Properties predicted by machine learning for possibly hypothetical materials (not simulated directly)

[ML-r²SCAN] Sc6NiSb2 (space group P-62m): bulk modulus = 79 GPa
[an ML model of a dielectric-dependent hybrid + SOC] β-Al1.5In0.25Ga0.25O3/β-AlIn0.25Ga0.75O3 on β-Al1.25Ga0.75O3(001) (remark: this method failed a lab check): valence band offset (β-Al1.5In0.25Ga0.25O3 relative to β-AlIn0.25Ga0.75O3) = -0.16 eV